Machine-learning estimates, not calculations

| Formula | Functional | Remark | Result |
|---|---|---|---|
| DyH2(111)/Ir(111) interface | surrogate r2SCAN+rVV10 | - | work of separation (WoS) 3.6 J/m2 |
| Pnma Ni2Si(101) on Pmmn Cu3Sn(021) | surrogate r2SCAN+rVV10 | - | work of separation (WoS) 2.8 J/m2 |
| Nb5Si3(100)/CaWO4(001) interface | surrogate r2SCAN+rVV10 | this method failed a lab check: work of separation | work of separation (WoS) 1.7 J/m2 |
| Ca3WO6(10-1)/Ge3N4(10-10) interface | surrogate r2SCAN+rVV10 | - | work of separation (WoS) 2.3 J/m2 |
| Pmmn Cu3Ge(001) on I-42d CdSiAs2(110) | surrogate r2SCAN+rVV10 | this method failed a lab check: work of separation | work of separation (WoS) 1.4 J/m2 |
| Ta2C(01-11)/NdCd(110) interface | surrogate r2SCAN+rVV10 | - | work of separation (WoS) 2.5 J/m2 |
| Pt3Sn(111) on LaScO3(100) (orthorhombic perovskite structure) | surrogate r2SCAN+rVV10 | this method failed a lab check: a work of adhesion's change between two substrates | interfacial cleavage energy 1.2 J/m2 |
| PtSn2(111)/YPd3(100) interface | surrogate r2SCAN+rVV10 | - | work of separation (WoS) 2.5 J/m2 |
| PdHg(101)/AgCu2PS4(010) interface | surrogate r2SCAN+rVV10 | this method failed a lab check: work of separation | work of separation (WoS) 0.8 J/m2 |
| ZrPtGe(100)/ScGe2(010) interface | surrogate r2SCAN+rVV10 | - | work of separation (WoS) 4 J/m2 |
| Na(100)/MgGeAs2(110) interface | surrogate r2SCAN+rVV10 | this method failed a lab check: work of separation | work of separation (WoS) 1.2 J/m2 |
| Pm-3m LuMg(111) on P63/mmc Ru(10-10) | surrogate r2SCAN+rVV10 | - | work of separation (WoS) 4.1 J/m2 |
| R-3m Ti5Al2C3(0001) on F-43m SiC(111)B | surrogate r2SCAN+rVV10 | this method failed a lab check: work of separation | work of separation (WoS) 6.2 J/m2 |
| C2/c Cu6Sn5(100) on Pm-3m SrMg(110) | surrogate r2SCAN+rVV10 | - | work of separation (WoS) 1.8 J/m2 |
| Al3Sc(111) on KMgF3(110) (cubic perovskite structure) | surrogate r2SCAN+rVV10 | this method failed a lab check: a work of adhesion's change between two substrates | interfacial cleavage energy 0.5 J/m2 |
| TmTl(111)/ErMg(111) interface | surrogate r2SCAN+rVV10 | - | work of separation (WoS) 2.6 J/m2 |
| Fm-3m ThP(100) on I4/mcm Hf2Si(001) | surrogate r2SCAN+rVV10 | - | work of separation (WoS) 2.8 J/m2 |
| F-43m CuI(100) on Pm-3m CsBr(100) | surrogate r2SCAN+rVV10 | - | work of separation (WoS) 0.6 J/m2 |
| TiAl(001)/Ba2MgWO6(111) interface | surrogate r2SCAN+rVV10 | this method failed a lab check: work of separation | work of separation (WoS) 1.7 J/m2 |
| Sc(0001) on Ni2B(112) (CuAl2 structure) | surrogate r2SCAN+rVV10 | this method has passed no lab check, and failed one on pairs that react | interfacial cleavage energy 4.3 J/m2 |
| SrTiO3(110)/BiFeO3(11-20) interface | surrogate r2SCAN+rVV10 | - | work of separation (WoS) 3 J/m2 |
| R-3m MgAl2Se4(0001) on R3c Ag3AsS3(11-20) | surrogate r2SCAN+rVV10 | - | work of separation (WoS) 0.2 J/m2 |
| CuInTe2(103)/Ba3Nb2O8(01-15) interface | surrogate r2SCAN+rVV10 | - | work of separation (WoS) 0.7 J/m2 |
| Cu3Au(100)/MnPd(001) interface | surrogate r2SCAN+rVV10 | - | work of separation (WoS) 3.2 J/m2 |
| Hf5Ge3(10-10)/Th(111) interface | surrogate r2SCAN+rVV10 | - | work of separation (WoS) 3 J/m2 |
| Co2MnGe(111)/RbHoS2(11-20) interface | surrogate r2SCAN+rVV10 | this method failed a lab check: work of separation | work of separation (WoS) 1.6 J/m2 |
| Nb(100)/Rh(100) interface | surrogate r2SCAN+rVV10 | - | work of separation (WoS) 5.3 J/m2 |
| I4/mmm Gd2BiO2(101) on Pnma ZrPtGe(001) | surrogate r2SCAN+rVV10 | - | work of separation (WoS) 1.7 J/m2 |
| F-43m GaP(100) on R3m MoS2(0001) | surrogate r2SCAN+rVV10 | - | work of separation (WoS) 0.3 J/m2 |
| P63/mmc Ho(10-10) on I41md NbAs(001) | surrogate r2SCAN+rVV10 | - | work of separation (WoS) 3.6 J/m2 |
| Nd2O3(0001)/RuSb2(010) interface | surrogate r2SCAN+rVV10 | - | work of separation (WoS) 0.7 J/m2 |
| Ca(110)/LaAsTe(001) interface | surrogate r2SCAN+rVV10 | this method failed a lab check: work of separation | work of separation (WoS) 1.4 J/m2 |